According to an ML model of a dielectric-dependent hybrid+SOC, the junction between SrSnO3 and BiSc0.75In0.25O3 on a (001) NdGaO3 substrate (remark: this method failed a lab check) has a conduction band offset of BiSc0.75In0.25O3 with respect to SrSnO3 of 0.4 eV. According to an ML model of a dielectric-dependent hybrid+SOC, the junction between Ba0.5Sr0.5Zr0.25Ge0.75O3 and PbZr0.75Sn0.25O3 on a (001) LaScO3 substrate (remark: this method failed a lab check) has a conduction band offset of PbZr0.75Sn0.25O3 with respect to Ba0.5Sr0.5Zr0.25Ge0.75O3 of 0.2 eV.